Approximate values from a learned model for possibly hypothetical materials (not first-principles results):

Ti3O2N (Immm) by ML-r2SCAN meta-GGA => bulk resistivity at room temperature 42.1 μΩ-cm
Cu4 Hf1 Sn1 (F-43m) by ML-r2SCAN meta-GGA => bulk resistivity at room temperature 44.6 μΩ-cm
C7 Cs1 Ga1 Sb2 (C2/m) by ML-r2SCAN meta-GGA => bulk resistivity at room temperature 17.1 μΩ-cm
Mg3ScCo4Au20 (P4/mmm) by ML-DFT (PBEsol) => bulk resistivity at room temperature 18.2 μΩ-cm